Surrogate-model predictions

1. CdTe (F-43m), Pd migration by the interstitial mechanism, zinc-blende, charge 0: ML-r2SCAN meta-GGA migration barrier 0.5 eV
2. zinc(II) oxide (ZnO), vacancy-assisted diffusion of substitutional Fe on Zn sites, charge state -1: estimated HSE06 hybrid DFT migration barrier 1.15 eV
3. polar orthorhombic hafnium dioxide (Pca2_1), vacancy-assisted diffusion of substitutional N on O sites, charge state +1: estimated r2SCAN meta-GGA migration barrier 1.27 eV
4. BAs (F-43m), Zr migration by the interstitial mechanism, zinc-blende, charge +4: ML-r2SCAN meta-GGA migration barrier 2.87 eV
5. Al2O3 (C2/m), Fe migration by the interstitial mechanism, θ-phase, charge 0: estimated HSE06 hybrid DFT migration barrier 0.14 eV
6. ordered ferroelectric Hf0.5Zr0.5O2 (Pc), Ar_i migration, charge state 0: ML-estimated HSE06 hybrid DFT migration barrier 1.53 eV
7. wurtzite beryllia (P6_3mc), vacancy-assisted diffusion of substitutional F on O sites, charge state +1: surrogate r2SCAN meta-GGA migration barrier 5.37 eV
8. rutile germanium oxide (P4_2/mnm), vacancy-assisted diffusion of substitutional Ag on Ge sites, charge state -6: ML-estimated r2SCAN meta-GGA migration barrier 2.34 eV
9. gallium(III) phosphide (GaP), Zr_i migration, charge state +4: ML-HSE06 hybrid DFT migration barrier 2.41 eV
10. indium(III) phosphide (InP), W_i migration, charge state 0: ML-estimated r2SCAN meta-GGA migration barrier 1.08 eV
11. tetragonal zirconium oxide (P4_2/nmc), C_i migration, charge state -2: ML-estimated r2SCAN meta-GGA migration barrier 1.48 eV
12. zinc(II) selenide (ZnSe), Au_i migration, charge state +1: ML-estimated r2SCAN meta-GGA migration barrier 0.46 eV
13. Y2O3 (Ia-3), S migration by the vacancy mechanism, bixbyite, on O's site, paired with a vacancy of O, charge +2: ML-estimated HSE06 hybrid DFT migration barrier 1.85 eV
14. hexagonal lanthanum(III) oxide (P-3m1), Nb_i migration, charge state +2: ML-predicted r2SCAN meta-GGA migration barrier 1.59 eV
15. bulk 2H-molybdenum(IV) sulfide (P6_3/mmc), Sb_i migration, charge state -1: surrogate r2SCAN meta-GGA migration barrier 0.97 eV
16. 4H-carborundum (P6_3mc), vacancy-assisted diffusion of substitutional Bi on C sites, charge state +1: ML-estimated HSE06 hybrid DFT migration barrier 6.24 eV
17. rhombohedral yttrium oxide fluoride (R-3m), vacancy-assisted diffusion of substitutional Ca on Y sites, charge state -4: ML-estimated r2SCAN meta-GGA migration barrier 2.88 eV
18. rocksalt zirconium mononitride (Fm-3m), B_i migration: estimated r2SCAN meta-GGA migration barrier 1.61 eV
19. ZnS (F-43m), Ti migration by the interstitial mechanism, zinc-blende, charge +4: ML-r2SCAN meta-GGA migration barrier 1.88 eV
20. gallium(III) arsenide (GaAs), vacancy-assisted diffusion of substitutional Ta on Ga sites, charge state -2: estimated HSE06 hybrid DFT migration barrier 2.1 eV
21. metallic rhodium (Rh), vacancy-assisted diffusion of substitutional I on Rh sites: ML-predicted r2SCAN meta-GGA migration barrier 1.68 eV
22. NiSi (Pnma), W migration by the vacancy mechanism, orthorhombic, on Ni's site, paired with a vacancy of Ni: ML-estimated r2SCAN meta-GGA migration barrier 2.58 eV
23. GaSb (F-43m), Au migration by the interstitial mechanism, zinc-blende, charge +1: estimated HSE06 hybrid DFT migration barrier 0.33 eV
24. ZnTe (F-43m), H migration by the interstitial mechanism, zinc-blende, charge -1: surrogate r2SCAN meta-GGA migration barrier 0.88 eV
25. Al (Fm-3m), K migration by the vacancy mechanism, fcc, on Al's site, paired with a vacancy of Al: ML-estimated r2SCAN meta-GGA migration barrier 1.4 eV
26. orthorhombic yttrium trifluoride (Pnma), vacancy-assisted diffusion of substitutional Se on F sites, charge state -2: surrogate r2SCAN meta-GGA migration barrier 2.28 eV
27. garnet Y3Al5O12 (Ia-3d), Ru_i migration, charge state +2: ML-HSE06 hybrid DFT migration barrier 1.47 eV
28. GaN (P63mc), Mo migration by the interstitial mechanism, wurtzite, charge 0: ML-predicted HSE06 hybrid DFT migration barrier 1.82 eV
29. orthorhombic disilicon dinitride oxide (Cmc2_1), Cu_i migration, charge state +2: surrogate r2SCAN meta-GGA migration barrier 0.39 eV
30. tetragonal stannous oxide (P4/nmm), Te_i migration, charge state +2: ML-predicted r2SCAN meta-GGA migration barrier 0.85 eV
31. bulk 2H-tungsten disulphide (P6_3/mmc), Ca_i migration, charge state +2: ML-predicted r2SCAN meta-GGA migration barrier 1.47 eV
32. elemental silicon (Si), vacancy-assisted diffusion of substitutional Zr on Si sites, charge state 0: ML-predicted HSE06 hybrid DFT migration barrier 2.43 eV